Machine-learning estimates, not calculations

With ML-predicted r2SCAN meta-GGA, we obtain for I migration by the interstitial mechanism in C (Fd-3m) (diamond-cubic, charge -1) a migration barrier of 6.11 eV.